# Estimates from a network trained on simulations for possibly hypothetical materials (not first-principles results)

When $\mathrm{Bi_{Ag}}$ in Ag$_2$BiAlSe$_4$ (silver bismuth aluminum selenide) in I-4 (in the growth environment that most promotes this defect) is calculated with ML-r2SCAN+rVV10 with HSE06 band edges (remark: further charges may be stable), the formation energy (charge +2, Fermi level at VBM) is -0.26 eV.